Surrogate-model predictions

ML-r2SCAN+rVV10 gives a PaIr3(111) (Pm-3m)/neodymium hexaboride (111) (Pm-3m) stack a work of separation of 3.94 J/m².
ML-r2SCAN+rVV10 gives a Mo2GaC(10-12) (P63/mmc)/dititanium oxide (01-11) (P-3m1) stack a work of separation of 3.4 J/m².
ML-r2SCAN+rVV10 gives a nickel monosilicide (001) (Pnma)/Rb2PtC2(10-10) (P-3m1) stack (remark: this method failed a lab check: work of separation) a work of separation of 0.83 J/m².
ML-r2SCAN+rVV10 predicts that a Bi4Se3(0001) (R-3m)/ZrMo2(110) (Fd-3m) stack has a work of separation of 2.9 J/m².
ML-r2SCAN+rVV10 predicts that a titanium trialuminide (112) (I4/mmm)/V3Sn(110) (Pm-3n) stack has a work of separation of 3.99 J/m².
ML-r2SCAN+rVV10 predicts that a diplatinum silicide (101) (I4/mmm)/thorium monophosphide (100) (Fm-3m) stack has a work of separation of 2.29 J/m².
ML-r2SCAN+rVV10 predicts that a LuMg(110) (Pm-3m)/cuprous oxide (110) (Pn-3m) stack (remark: this method failed a lab check: work of separation) has a work of separation of 2.94 J/m².
ML-r2SCAN+rVV10 gives I4/mmm TiAl3(101) on Cmce Ga(100) a work of separation of 2.71 J/m².
ML-r2SCAN+rVV10 gives Pnma PtSi(011) on P63/m Nb3Se4(11-20) a work of separation of 1 J/m².
ML-r2SCAN+rVV10 predicts that Pnnm FeAs2(010) on Fd-3m Si(110) has a work of separation of 2.44 J/m².
ML-r2SCAN+rVV10 gives a CaAg(010) (Cmcm)/NbAu2(11-20) (P6/mmm) stack a work of separation of 2.28 J/m².
ML-r2SCAN+rVV10 gives a magnesium telluride (10-10) (P63mc)/calcium molybdate (112) (I41/a) stack a work of separation of 0.84 J/m².
ML-r2SCAN+rVV10 gives Pm-3n Nb3Au(100) on Immm Nb3B4(001) a work of separation of 4.6 J/m².
ML-r2SCAN+rVV10 gives a nickel monosilicide (001) (Pnma)/LaPb3(110) (Pm-3m) stack a work of separation of 2.11 J/m².
ML-r2SCAN+rVV10 predicts that a strontium(0001) (P63/mmc)/HoTl(110) (Pm-3m) stack has a work of separation of 1.4 J/m².
ML-r2SCAN+rVV10 predicts that a NbPd3(101) (I4/mmm)/Sb2Te(0001) (P-3m1) stack has a work of separation of 2.96 J/m².